compound & symmetry & system & theory & remark & result \\
\hline
Ca$_4$Ti$_3$Mn$_6$Sn$_2$Te$_{20}$ & C2/m & - & ML-DFT (r2SCAN) & - & average linear thermal expansion coefficient at 300 K 16.5 ×10⁻⁶ K⁻¹ \\
Cd(0001) on a NaTaO$_3$(120) substrate & - & - & ML-r2SCAN+rVV10 & this method failed a lab check & ideal work of separation 0.35 J m-2 \\
RhSn4 & P3121 & Rh and Sn on each other's sites, charge: 0 & ML-DFT (r2SCAN) & - & ΔE for site exchange of a nearby atom pair 2.40 eV \\
AuGaF$_8$ & P$\bar{1}$ & - & ML-r2SCAN+rVV10 & - & effective hole mass 10.6 m_0 \\
Cd0.9375Mg0.0625Se0.25Te0.75/MgSe0.0625Te0.9375 on CdTe(001) & - & - & ML-HSE06 + spin-orbit coupling & this method failed a lab check & VBM of Cd$_{0.9375}$Mg$_{0.0625}$Se$_{0.25}$Te$_{0.75}$ relative to MgSe$_{0.0625}$Te$_{0.9375}$ 0.53 eV \\
amorphous SiO2/HfO2 with an oxide layer of 50% Ge and 50% Tm & - & - & ML-DFT (r2SCAN) & a learned potential made the glass; this method failed a lab check; the HfO2 is largely crystalline & gate threshold voltage shift -0.130 V \\
Ni2CaCu2HgO6 & P4/mmm & - & ML-r2SCAN and HSE06 & - & low-frequency dielectric constant 11.9 \\
ScB$_2$ deposited on GaN(000$\bar{1}$) & - & - & ML-DFT (r2SCAN) & - & interfacial energy γ -0.15 J m-2 \\
Nb$_4$P$_3$N (20$\bar{2}$1) surface & P3$_2$21 & - & ML-DFT-PBEsol & - & surface energy γ 2.20 J m-2 \\
a-Hf$_{0.34}$Ti$_{0.28}$Ta$_{0.26}$Ca$_{0.12}$ & - & - & ML-DFT (r2SCAN) & a learned potential made the glass; the modulus is about 15% above a fully relaxed glass's & elastic modulus 69 GPa \\
copper dioxide (CuO$_2$) & P$\bar{1}$ & - & ML-r2SCAN+U and HSE06 & - & clamped-ion dielectric permittivity ε(∞) 5.65 \\
amorphous Al$_2$O$_3$ with an Ir$_3$Tc overlayer, interfacial oxygen 2 nm⁻² & - & - & ML-DFT (r2SCAN) & a learned potential made the glass; this method failed a lab check & WF_eff 5.13 eV \\